Estimates for ideal, clean interfaces

Formula  Method  Remark  Work of separation [J/m²]
Ir (111) deposited on MgF2 (101)  ML-estimated r2SCAN+rVV10  this method failed a lab check: a work of adhesion's change between two substrates  0.6
Ccce AuSn4 (001) covered by P6/mmm ZrB2 (10-11)  ML-estimated r2SCAN+rVV10  -  1.64
Fm-3m KI(100) on Ama2 Sr2GeSe4(010)  ML-estimated r2SCAN+rVV10  -  0.3
F-43m InP (111)A covered by P-421m BaS3 (100)  ML-estimated r2SCAN+rVV10  -  1.18